Surrogate-model predictions

SrCaGe(101) on top of AgGaS2(110) / surrogate r2SCAN+rVV10 / ideal work of separation (W_sep) 1.5 J/m2
Immm Nb3B4(001) on R-3m HgIn(01-12) / surrogate r2SCAN+rVV10 / ideal work of separation (W_sep) 2.6 J/m2
Ti5Al2C3(0001) on top of Al4CO4(110) / surrogate r2SCAN+rVV10 (remark: this method failed a lab check: work of separation) / ideal work of separation (W_sep) 1.8 J/m2
Fe2B(211) on top of MgF2(110) / surrogate r2SCAN+rVV10 (remark: this method failed a lab check: work of separation) / ideal work of separation (W_sep) 0.9 J/m2
MgBe2N2(0001) on top of BiTaO4(100) / surrogate r2SCAN+rVV10 / ideal work of separation (W_sep) 1.3 J/m2
NdCd(110) on top of BaWO4(001) / surrogate r2SCAN+rVV10 (remark: this method failed a lab check: work of separation) / ideal work of separation (W_sep) 1 J/m2
Mo3Te4(01-12) on top of GaGeTe(0001) / surrogate r2SCAN+rVV10 (remark: this method failed a lab check: work of separation) / ideal work of separation (W_sep) 0.2 J/m2
As2O5(101) on top of InF3(0001) / surrogate r2SCAN+rVV10 / ideal work of separation (W_sep) 0.6 J/m2
P-4m2 AlInP2(100) [zincblende (110)] on Cmc21 HfGeTe4(010) / surrogate r2SCAN+rVV10 / ideal work of separation (W_sep) 0.4 J/m2
Pt2Te3(0001) on top of MoSe2(0001) / surrogate r2SCAN+rVV10 (remark: this method failed a lab check: work of separation) / ideal work of separation (W_sep) 0.3 J/m2
RuSb2(101) on top of CaSc2O4(001) / surrogate r2SCAN+rVV10 / ideal work of separation (W_sep) 1 J/m2
CdBr2(0001) on top of Ba2HfS4(110) / surrogate r2SCAN+rVV10 / ideal work of separation (W_sep) 0.2 J/m2
Fm-3m Co(100) on Fd-3m MgCu2(100) / surrogate r2SCAN+rVV10 / ideal work of separation (W_sep) 3.5 J/m2
TiSe2(0001) on top of TiSi2(010) (Cmcm) / surrogate r2SCAN+rVV10 / ideal work of separation (W_sep) 1.6 J/m2
TiTe2(0001) on top of rock-salt NbN(100) / surrogate r2SCAN+rVV10 / ideal work of separation (W_sep) 1.2 J/m2
TaTe4(100) on top of SrTe(100) / surrogate r2SCAN+rVV10 (remark: this method failed a lab check: work of separation) / ideal work of separation (W_sep) 0.3 J/m2
tetragonal MoO2(100) on top of tetragonal GeO2(100) / surrogate r2SCAN+rVV10 (remark: this method failed a lab check: work of separation) / ideal work of separation (W_sep) 0.4 J/m2
Ti3SiC2(0001) on top of CaWO4(001) / surrogate r2SCAN+rVV10 (remark: this method failed a lab check: work of separation) / ideal work of separation (W_sep) 2.6 J/m2
YPt2(110) on top of Li(110) / surrogate r2SCAN+rVV10 / ideal work of separation (W_sep) 2.6 J/m2
LiNbO2(0001) on top of KAlF4(102) / surrogate r2SCAN+rVV10 / ideal work of separation (W_sep) 0.7 J/m2
Y2C3(110) on top of MoC(10-10) / surrogate r2SCAN+rVV10 / ideal work of separation (W_sep) 3.2 J/m2
Cu3Au(111) on top of Mg(10-10) / surrogate r2SCAN+rVV10 / ideal work of separation (W_sep) 2.3 J/m2
TaB2(0001) on top of Gd2BiO2(001) / surrogate r2SCAN+rVV10 / ideal work of separation (W_sep) 3.1 J/m2
Fm-3m Ag(110) on P-421c Pd4S(001) / surrogate r2SCAN+rVV10 / ideal work of separation (W_sep) 2.6 J/m2